Neither calculated nor measured, every value below is a machine-learned model's estimate of what the named method would find. Some random noise has been added.

If you need the solute segregation energy (energy with the dopant at its preferred interface site less that with it in the semiconductor) for interstitial Sc located at the Si(001)/Lu0.8Ti0.2O1.6 boundary (remark: an idealized interface; a learned potential made the glass), ML-estimated r2SCAN meta-GGA gives -2.5 eV.
ML-estimated r2SCAN meta-GGA minimum segregation energy (interface minus semiconductor interior, at the most favourable site) for the Al_i defect placed at the Nb2O5-on-Si(001) interface (remark: an idealized interface; a learned potential made the glass): about -3.6 eV.
In the case of the Mg-on-Ge substitution at the plane of contact between Ti5Si3 (Mn5Si3 type) and Ge(001) (remark: an idealized interface), the bulk-to-interface transfer energy (dopant energy at the best interface site minus that in the semiconductor) from ML-estimated r2SCAN meta-GGA is -2.05 eV.
Our ML-estimated r2SCAN meta-GGA estimate of the best-site segregation energy (interface minus semiconductor interior) for a substitutional Ge atom at the plane of contact between ZrSi2 and Si(110) (remark: an idealized interface) is -0.4 eV.
